Properties predicted by machine learning for known or invented materials:

Task: estimate the ML-r2SCAN meta-GGA result for Ti2SrBaO6 (space group I4mm, No. 107).
Answer: static dielectric constant 90

Q: What does ML-r2SCAN meta-GGA give for the Mg_Sc–Sc_Mg double antisite in MgScLa2O (space group P4/mmm, No. 123) (charge: 0)?
A: The energy to exchange two nearby atoms is 0.8 eV.

Task: estimate the ML-r2SCAN meta-GGA result for Ru2PrSi2 (space group Fddd, No. 70).
Answer: shear modulus 56 GPa

Task: estimate the ML-r²SCAN+rVV10 result for 1L-SnS on a copper(110) electrode.
Answer: unrelaxed work of separation 1.4 J/m²

Task: estimate the ML-HSE06 hybrid DFT result for Hf on Nd's site in Nd4Zr3O12 (space group P1) (remark: further charges may be stable; 4f levels left out).
Answer: transition level above valence band (0/-1) 5.1 eV

Q: What does ML-r²SCAN+rVV10 give for Im-3m Na(100) on Pna21 ZnSiN2(100) (remark: this method failed a lab check)?
A: The work of separation is 1.2 J/m².

Task: estimate the ML-r²SCAN+D3 result for amorphous As24Ga4Si5Te56Se11 (remark: a learned potential made the glass).
Answer: formation energy 0.0 eV/atom

Task: estimate the ML-r²SCAN+rVV10 with HSE06 band edges result for a Cu2HgSiTe4(110)/barium telluride (100) stack.
Answer: valence offset (film less substrate) 0.5 eV

Q: What does ML-r2SCAN meta-GGA give for La2BaGeN4 (space group Cmcm, No. 63)?
A: The formation energy is -1.1 eV per atom.

Q: What does ML-r²SCAN+rVV10 give for SnPrKS4 (space group P21, No. 4)?
A: The shear modulus is 15 GPa.

Task: estimate the ML-r2SCAN meta-GGA result for technetium in silver at 850 K.
Answer: free energy of segregation to grain boundaries 0.0 eV

Task: estimate the ML-HSEsol result for Ga2Mg2LiPTe4 (space group P21, No. 4).
Answer: predicted band gap 2.4 eV

Q: What does ML-r²SCAN+rVV10 with HSE06 band edges give for 1L-PtTe2 on a gold(100) electrode (remark: this method failed a lab check)?
A: The electron barrier is 0.8 eV.

Q: What does ML-r²SCAN+rVV10 give for RhSc2F5 (space group C2/c, No. 15)?
A: The formation energy is -3.4 eV per atom.

Q: What does ML-r²SCAN+rVV10 give for SrSbO2Cl (space group Cmcm, No. 63)?
A: The electron effective mass is 0.8 electron masses.

Task: estimate the ML-r²SCAN+rVV10 result for the interface between aluminum(001) and ζ-Fe2N-type ditungsten carbide (101) (remark: this method failed a lab check).
Answer: work of separation 3.5 J/m²

Task: estimate the ML-r2SCAN meta-GGA result for CrReNi2PdW2 (space group Fm-3m).
Answer: bulk modulus 268 GPa

Q: What does ML-r²SCAN+rVV10 with HSE06 band edges give for the interface between bismuth(0001) and zirconia(−111) (baddeleyite type)?
A: The electron barrier is 1.5 eV.

Task: estimate the ML-HSE06 hybrid DFT result for a Sn8TeSe3S4(100) slab (space group P21, No. 4) (from the bulk band edges).
Answer: ionization energy 4.8 eV

Q: What does ML-r²SCAN+U give for AlNb2GdO6 (space group P213, No. 198)?
A: The hole mass is 2.6 m_e.

Q: What does ML-r2SCAN meta-GGA give for NaCsSeF6 (space group P312, No. 149)?
A: The electron effective mass is 2.6 electron masses.

Q: What does ML-r²SCAN+U give for U3Te2MoO18 (space group P4, No. 75)?
A: The shear modulus is 57 GPa.

Q: What does ML-r2SCAN meta-GGA give for amorphous SiO2/HfO2 with an oxide layer of 75% Ac and 25% Pr (remark: a learned potential made the glass; this method failed a lab check; the HfO2 is largely crystalline)?
A: The threshold shift is -0.60 V.

Task: estimate the ML-HSE06 + SOC result for InAs/Al0.5625Ga0.4375Sb on In0.125Al0.875Sb(001) (remark: this method failed a lab check).
Answer: hole barrier from the first layer into the second -0.3 eV

Q: What does ML-r2SCAN meta-GGA give for SrGeC2F12 (space group P-43m, No. 215)?
A: The hole mass is 16 m_e.

Task: estimate the ML-r2SCAN meta-GGA result for KYbP3O9 (space group R-3m).
Answer: mean linear thermal expansion at 300 K 14 ppm/K

Task: estimate the ML-r²SCAN+U result for FeGe3Bi4O10 (space group P21/c, No. 14).
Answer: electron effective mass 0.6 electron masses

Q: What does ML-r2SCAN meta-GGA give for PdMgGd (space group P-62m, No. 189)?
A: The shear modulus is 22 GPa.

Task: estimate the ML-r2SCAN meta-GGA result for CsKSb2TeSeO12 (space group P312).
Answer: electron effective mass 0.6 electron masses

Task: estimate the ML-r²SCAN+rVV10 result for C15H12BrClN2O3 (space group Cc, No. 9).
Answer: shear modulus 5 GPa

Task: estimate the ML-r²SCAN on a learned potential's paths result for migration of the Co interstitial in ZnCo5Mg4 (space group P4/mmm, No. 123) (path: the easiest).
Answer: migration barrier 0.5 eV

Q: What does ML-r2SCAN meta-GGA give for PtTi8 (space group I4/mmm, No. 139)?
A: The plasma frequency is 2.9 eV.